None of the values below was calculated or measured; each is a machine-learned estimate of what the named method would yield. Some random noise has been added.

When a single Na interstitial in the interfacial region of MoNi3/Ge(111) (remark: an idealized interface) is treated with estimated r2SCAN, the segregation energy per atom (most stable interface position minus a position inside the semiconductor) is -1.2 eV.
Next is interstitial vanadium at an interface site in the YSi (CrB type)/Ge(110) stack (remark: an idealized interface), where estimated r2SCAN puts the segregation energy (best interface site versus semiconductor bulk, negative values favour pile-up) at -3.46 eV.
For substitutional Cr on the B site adjacent to Zr on the B sublattice in zinc-blende BAs, the estimated HSE06 binding energy (cost of moving the two defects far apart, all species neutral) is 0.4 eV.
Estimated r2SCAN predicts the segregation energy per atom (most stable interface position minus a position inside the semiconductor) for substitutional N on the Si site at the plane of contact between ZrSi2 and SiGe(110) (remark: an idealized interface) to be -2.5 eV.
The relaxed work of separation (impurity left on the energetically preferred surface) that estimated r2SCAN assigns to In(101) in contact with fluorite-type CeO2(111) across an interface containing 4.5 atoms of B per square nanometre (remark: not checked against measurements) is 0.8 J/m².
For an extra Sc atom between lattice sites and one As atom in place of a host Ge atom on neighbouring sites in SiGe, ordered as zinc blende (the real alloy is random), estimated HSE06 gives the binding energy (drop in energy from two distant neutral defects to one neutral pair) as -0.04 eV.
System: a pair of adjacent defects in SiGe, ordered as zinc blende (the real alloy is random) comprising a single Ga atom replacing Ge and the Pd-on-Ge substitution; functional: estimated HSE06; binding energy (energy released when two neutral defects form a neutral pair): about 0.0 eV.
According to estimated r2SCAN+rVV10, the relaxed separation energy per unit area for aluminium diboride-type ScB2(10-11) coated with Ca(001), with 4.0e14 Cl atoms per square centimetre at the boundary (remark: this method has passed no lab check, and failed one on pairs that react) equals 1.63 J/m².
The estimated HSE06 prediction for the defect-defect binding energy of the 1NN complex of Co at an interstitial site with the P-on-Te substitution in zinc-blende ZnTe (remark: all defects neutral) is 2.2 eV.
In this work, the pairwise binding energy for silicon with Cl substituting for Si sitting right next to substitutional S on the Si site (remark: all defects neutral) at the estimated HSE06 level is about 2.5 eV.
With estimated HSE06, the pair binding strength (energy by which the neutral pair lies below its separate neutral constituents) for the nearest-neighbour pair of one C atom in an interstitial position and N substituting for Si in silicon is 2.5 eV.
Applied to Ag(111) bonded to W2C(101) (ζ-Fe2N structure) with B at a coverage of 1.00 ML in between (remark: this method has passed no lab check, and failed one on pairs that react), estimated r2SCAN+rVV10 gives the work of separation (relaxed, with the impurity staying on whichever surface gives the lower energy) as 1.76 J/m2.
